Estimates, from a fitted model

# ML-estimated thermal conductivity [W m⁻¹ K⁻¹]; ML-estimated Debye temperature [kelvins]
La1.8Y0.2O2.566 | 4.7 350
Cu0.95Zn0.05Cr2S4 | 2.4 344
YAgSO | 2.0 299
MnAgSe3 | 0.77 183
CsSe | 0.69 123
Fe2SiS5 | 3.5 349
YbMg2As2 | 3.6 309
Cs5Ni2I6Cl3 | 0.50 104
SBi2O6 | 1.5 290
Tb4O3Br6 | 1.8 191
Dy2Hf2TeO9 | 1.6 375
EuCu1.75As0.04P1.96 | 7.1 288
Cu3NbS3.63Se0.37 | 3.0 289
Sc0.8Pr1.2Si2O7 | 2.4 525
EuInO3 | 6.7 405
Bi5TePd6 | 13 163
AlGeTe3 (#148) | 1.1 187
NaLaTi2S6 | 0.79 312
Co2GeSe3 | 2.8 253
Sr12Ga7As15 | 1.3 258
CeCu4As3 | 8 265
Hg0.91Cd0.09Se | 0.8 148
KAlTe2 | 1.2 172
C2/c PdBr1.8Cl0.2 | 1.7 133